formula & symmetry & case & theory & remark & result \\
\hline
In0.5Ga0.5As/Cd0.3125Mg0.6875S0.4375Se0.5625 on Zn0.625Cd0.375Se(001) & - & - & ML-HSE06 + SOC & this method failed a lab check & hole barrier from the first layer into the second 1.67 eV \\
SbAt3 & Pnma & - & ML-r²SCAN+rVV10 & - & bulk modulus 11.6 GPa \\
PdH on InAlP2(001) & - & - & ML-DFT-r2SCAN & - & interface energy -0.17 J/m² \\
tetragonal ThOTe(001) grown on cubic CrN(100) & - & - & ML-r²SCAN+rVV10 with HSE06 band edges & - & valence offset (film less substrate) -0.08 eV \\
tetragonal Rb2HgO2(001) grown on cubic BAs(100), fit 4 & - & - & ML-r²SCAN+rVV10 with HSE06 band edges & - & valence offset (film less substrate) -0.16 eV \\
BeZnSi2P4 & I-4 & Pd on Be's site & ML-DD-RSH-CAM & further charges may be stable & transition level above valence band (+1/0) 0.49 eV \\
Ho3PdMg2(001) surface & P4/mmm & - & ML-DFT-r2SCAN & - & work function 3.33 eV \\
marcasite-type NiSb2(010)/zircon-type HfSiO4(100) Schottky contact & - & - & ML-r²SCAN+rVV10 with HSE06 band edges & this method failed a lab check & electron barrier 3.03 eV \\
SiAs4S8 & R3m & - & ML-r²SCAN and r²SCAN+rVV10 & - & static dielectric constant 31.9 \\
Mg3W2Mo3N10 & Cmcm & - & ML-DFT-r2SCAN & - & estimated band gap 0.32 eV \\
V5Mo4Co & P4/mmm & - & ML-DFT-r2SCAN & - & plasma frequency 5.17 eV \\
Hf2Si & I4/mcm & - & ML-PBEsol + SOC & - & resistivity at 300 K 23.1 μΩ cm \\